Neural-network predictions for known or invented materials.

- SnTl$_3$Ba$_2$ [P3m1], migration of the Sn interstitial, path: the easiest: ML-r2SCAN on a learned potential's paths migration barrier 0.37 eV